ML-r²SCAN gives the neutral B vacancy in Ca3VB7MoOs6 [P2_1/m] (B-rich) an E_f of 2.41 eV.

ML-HSE06+SOC predicts that the In0.3125Ga0.6875As0.4375P0.5625/In0.9375Ga0.0625P interface, pseudomorphic on GaAs(110) (remark: this method failed a lab check) has a valence-band offset (In0.3125Ga0.6875As0.4375P0.5625 minus In0.9375Ga0.0625P) of 0.05 eV.

ML-r²SCAN predicts that an isolated Sn solute atom in ruthenium (Ru) [P6_3/mmc] has a solution energy referenced to the solute's elemental chemical potential of 0.83 eV.

ML-r²SCAN gives CaSr3Ge2 [Ibam] a valence-band hole effective mass of 0.60 m_0.

ML-r2SCAN with HSE06 band edges predicts that GaN(0001) contacted by TiAl (remark: this method failed a lab check) has an electron Schottky barrier of 0.54 eV.

ML-r2SCAN+rVV10 with HSE06 band edges predicts that a H atom occupying a S lattice site in Er3LaS6 [P2_1/m] (remark: further charges may be stable; 4f levels left out) has a charge-state transition level (+1/0) referenced to the VBM of 1.65 eV.

ML-r²SCAN predicts that ZnBaP2O5 [P3_221] has an E_f of -2.28 eV per atom.

ML-r2SCAN+rVV10 predicts that single-layer GeS in contact with In(001) has a rigid work of separation of 0.46 J m⁻².

ML-r²SCAN predicts that VMnB3 [Cmcm] has a Drude plasma frequency of 3.24 eV.

ML-r2SCAN+rVV10 predicts that In4Y4Ba8Se15S5 [I4/m] has a me* of 0.58 m_0.

ML-r2SCAN+rVV10 with HSE06 band edges gives a hexagonal WSe2(0001)/rhombohedral LiTaO3(11-20) heterostructure a valence-band offset (WSe2 minus LiTaO3) of 3.35 eV.

ML-r²SCAN predicts that Bi2Cu5Al4O14 [P-1] (remark: without LO-TO splitting) has an ω_max(Γ) of 798 1/cm.

ML-r2SCAN+D3 gives a-Ga0.08Ge0.06Te0.86 (remark: a learned potential made the glass) an estimated gap without tail states of 0.88 eV.

ML-r2SCAN with HSE06's shift gives amorphous aluminum zirconium oxynitride (Zr/(Al+Zr) = 0.33, N/(N+O) = 0.37) (remark: a learned potential made the glass; this method failed a lab check) an estimated optical band gap (Tauc) of 3.83 eV.

ML-r²SCAN predicts that RhZnIr2 [I4/mmm] has an estimated E_gap of 0.00 eV.

ML-HSE06+SOC predicts that In0.8125Al0.1875As/GaSb on InP(001) (remark: this method failed a lab check) has a valence-band offset (In0.8125Al0.1875As minus GaSb) of -0.86 eV.

ML-r2SCAN+rVV10 predicts that Mn12Al5Ga8 [I4/m] has an elastic shear modulus of 58 GPa.

ML-r2SCAN+U predicts that Sc3TmO6 [Ia-3] has an elastic shear modulus of 83 GPa.

ML-r²SCAN gives an isolated Cu solute atom in zinc (Zn) [Pm-3n] a solution energy referenced to the solute's elemental chemical potential of 0.06 eV.

ML-r2SCAN+rVV10 predicts that the orthorhombic Si2N2O(010)/tetragonal Li2CN2(101) interface (remark: this method failed a lab check) has an ideal work of separation of 1.71 J m⁻².

ML-r²SCAN predicts that the crystalline Ta3HfN4–amorphous Al2O3 interface (remark: a learned potential made the glass; this method failed a lab check) has a WF_eff of 4.72 eV.

ML-r2SCAN and r2SCAN+rVV10 gives BiBa4PO [I4mm] an ε∞ of 8.0.

ML-r2SCAN+rVV10 with HSE06 band edges predicts that single-layer phosphorene in contact with Ti3C2Cl2 (remark: this method failed a lab check) has an electron Schottky barrier of 0.72 eV.

ML-r2SCAN+rVV10 gives the cubic LiBr(100)/orthorhombic Ag2GeS3(100) interface (remark: this method failed a lab check) an ideal work of separation of 0.24 J m⁻².